Compound & Space group & System & Theory & Remark & Result \\
\hline
Cd1 O3 Ti1 & R-3 & neutral oxygen vacancy, O-rich limit & ML-hybrid DFT (HSE06) & - & energy of formation 4.51 eV \\
Cd5 O1 S4 & I-4m2 & carbon at the oxygen position, under the most favorable growth conditions for the defect & ML-r2SCAN with HSE06 band edges & further charges may be stable & midgap formation energy 3.53 eV \\